Compound & Theory & Remark & Unrelaxed interfacial separation energy per unit area [J m⁻²] \\
\hline
crystalline Zr3CoC4 on amorphous HfO2 with 4.5 O/nm² between them & ML-r2SCAN meta-GGA & a learned potential made the glass & 3.31 \\
Co₃Al electrode on a-ZrO₂, interfacial oxygen 4.5 nm⁻² & ML-r2SCAN meta-GGA & a learned potential made the glass & 3.24 \\
Al₃Mg electrode on a-Al₂O₃, interfacial oxygen 2 nm⁻² & ML-r2SCAN meta-GGA & a learned potential made the glass & 2.10 \\
largely disordered Al₃Ru electrode on a-ZrO₂, interfacial oxygen 4.5 nm⁻² & ML-r2SCAN meta-GGA & a learned potential made the glass & 3.74 \\
crystalline Ni3Ru on amorphous HfO2 & ML-r2SCAN meta-GGA & a learned potential made the glass & 1.57 \\
crystalline Ti3HfN4 on amorphous ZrO2 & ML-r2SCAN meta-GGA & a learned potential made the glass & 2.23 \\
Mo₃Ag electrode on a-ZrO₂ & ML-r2SCAN meta-GGA & a learned potential made the glass & 1.47 \\
Sr3Sn on amorphous Al2O3 & ML-r2SCAN meta-GGA & a learned potential made the glass & 2.36 \\